A fitted model's guesses for known or invented materials.

* BiPd3 (P63/mmc): ML-r2SCAN reflectance (633 nm) 60.9 %
* Sr3La3Y5Pd4Pb9 (Pmma): ML-r2SCAN reflectance (633 nm) 50.0 %